If I recall correctly, ZnSe3.95Ga2O0.05 has an ML-estimated fundamental band gap of 2.56 eV. The ML-estimated bulk modulus associated with Cd9Ni2Te7Se4 is 53 gigapascals.